ML-DFT (r2SCAN) predicts that a single Ni ↔ La site swap in Ni$_2$Co$_2$ScLaS$_7$ (P$\bar{3}$m1) (charge: 0) has a site-exchange energy for two neighboring atoms of 3.0 eV.

ML-DFT (r2SCAN) predicts that a single Sc ↔ Ge site swap in scandium digermanate (Sc$_2$Ge$_2$O$_7$) (Cmc2$_1$) (charge: 0) has a site-exchange energy for two neighboring atoms of 1.9 eV.